Calculated results with some random noise added

HfSiO4, S_O with a neighbouring V_O in the 0 charge state, zircon-type | approximate r2SCAN (remark: At the highest saddle the closed shell isn't the lowest electronic state) | migration barrier (in all three dimensions): 4.38 eV
SiC [P63mc], interstitial N atoms [0], 4H, unpaired electrons: 1 | approximate HSE06 | long-range migration barrier (within the (0 0 1) plane): 2.62 eV